* WRh₃ in contact with AlN(10-10): ML-r2SCAN with HSE06 band edges (remark: this method failed a lab check) n-type Schottky barrier 3.04 eV
* CuAl2 on Ga2AsP(110): ML-r2SCAN with HSE06 band edges (remark: this method failed a lab check) n-type Schottky barrier 1.09 eV
* Ni₃Si in contact with 4H-SiC(000-1): ML-r2SCAN with HSE06 band edges (remark: this method failed a lab check) n-type Schottky barrier 1.15 eV
* MoB in contact with InAlAs₂(110): ML-r2SCAN with HSE06 band edges (remark: this method failed a lab check) n-type Schottky barrier 0.36 eV